Machine-learning estimates for materials that may not exist (not calculations).

ML-r2SCAN run on Ta56Co30Al7Si7 glass (remark: a learned potential made the glass) finished: volumetric mass density = 13.5 g cm⁻³
ML-r²SCAN+rVV10 run on amorphous Ta2O5-SiO2-HfO2 (molar ratio 26.6:45.6:27.8) (remark: a learned potential made the glass) finished: volumetric mass density = 5.9 g cm⁻³
ML-r2SCAN run on amorphous Fe54B42La4 (remark: a learned potential made the glass) finished: volumetric mass density = 6.7 g cm⁻³
ML-r²SCAN+rVV10 run on amorphous Hf0.62Zr0.26Al0.07Si0.05O1.43N0.36 (remark: a learned potential made the glass) finished: volumetric mass density = 8.0 g cm⁻³
ML-r²SCAN+rVV10 run on amorphous Sb25Ge9S66 (remark: a learned potential made the glass) finished: volumetric mass density = 3.5 g cm⁻³
ML-r²SCAN+rVV10 run on amorphous Fe47Hf40Al7Zr6 oxide (remark: a learned potential made the glass) finished: volumetric mass density = 7.2 g cm⁻³
ML-r²SCAN+rVV10 run on amorphous Ta2O5-In2O3-Ga2O3-ZnO (molar ratio 53.8:25:13.5:7.7) (remark: a learned potential made the glass) finished: volumetric mass density = 7.3 g cm⁻³
ML-r²SCAN+rVV10 run on amorphous GeO2-doped ZnO (8 mol% GeO2) (remark: a learned potential made the glass) finished: volumetric mass density = 5.4 g cm⁻³